Neither calculated nor measured, every value below is a machine-learned model's estimate of what the named method would find. Some random noise has been added.

The minimum segregation energy (interface minus semiconductor interior, at the most favourable site) obtained with surrogate r2SCAN for substitutional Sn on the Si site at the Hf5Si3/Si(111) interface (remark: an idealized interface) is about -0.2 eV.
Using surrogate r2SCAN, we find that the interface segregation energy for the C interstitial at the SiGe(001) face beneath a layer of Er (remark: an idealized interface) is -3.4 eV.
In the case of an interface between Nb6C5 and Si(111) containing a single Mo interstitial (remark: an idealized interface), the interfacial segregation energy (energy at the preferred interface site, taking the semiconductor interior as zero) from surrogate r2SCAN is about -2.2 eV.
Here the dopant segregation energy for the Pt_i defect at the interface of Si(001) with an overlayer of TiSe (remark: an idealized interface) is given by surrogate r2SCAN as about -2.1 eV.
Method: surrogate r2SCAN; property: segregation energy (best interface site versus semiconductor bulk, negative values favour pile-up); structure: Al at a site normally held by Si in the interfacial region of FeCo2Si/Si(110) (remark: an idealized interface); value: about -1.3 eV.
The best-site segregation energy for an extra Pd atom between lattice sites at the interface that SiGe(110) forms with TiRh3 (remark: an idealized interface), according to surrogate r2SCAN, is about -1.3 eV.
The surrogate r2SCAN minimum segregation energy (interface minus semiconductor interior, at the most favourable site) for one Nb atom in an interstitial position where CoSi (FeSi type) meets Ge(001) (remark: an idealized interface) is -2.9 eV.
For the interfacial dopant segregation energy for the Te-on-Si substitution at the YGa6/SiGe(001) interface (remark: an idealized interface), the surrogate r2SCAN value is -1.1 eV.
For one Sc atom in an interstitial position at an interface site in the YSe/Si(001) stack (remark: an idealized interface), the dopant segregation energy (best interface site relative to the semiconductor interior, negative if the interface is preferred) expected from surrogate r2SCAN is -1.6 eV.
As for interstitial Ag at the interface between Ga and Si(111) (remark: an idealized interface), the best-site segregation energy (interface minus semiconductor interior) with surrogate r2SCAN comes out at -2.28 eV.
Based on surrogate r2SCAN, the segregation energy (dopant energy at the best interface site minus that inside the semiconductor) for a single Hf interstitial at the interface between LaGe and Si(001) (remark: an idealized interface) is estimated at -1.7 eV.
With exchange and correlation described by surrogate r2SCAN, the interfacial segregation energy (energy at the preferred interface site, taking the semiconductor interior as zero) for Zr at an interstitial site at the junction of Yb and Si(110) (remark: an idealized interface) is -2.0 eV.
The surrogate r2SCAN functional places the bulk-to-interface transfer energy (dopant energy at the best interface site minus that in the semiconductor) for the Pt2Sn3/Si(110) heterointerface hosting Li at an interstitial site (remark: an idealized interface) at -0.9 eV.
For the dopant segregation energy of substitutional As at the buried interface of ZrO1.71N0.19-covered SiGe3(001) (remark: an idealized interface; a learned potential made the glass), surrogate r2SCAN yields -0.60 eV.
Entry for an interstitial Hf atom at the buried interface of NiP-covered Si(110) (remark: an idealized interface): surrogate r2SCAN segregation energy (best interface site versus semiconductor bulk, negative values favour pile-up) = -3.5 eV.
This section concerns Hf at an interstitial site sitting between the FeGe film and the Ge(001) surface (remark: an idealized interface), whose interface segregation energy (referenced to the dopant inside the semiconductor, negative if the best interface site attracts it) in surrogate r2SCAN is -3.23 eV.
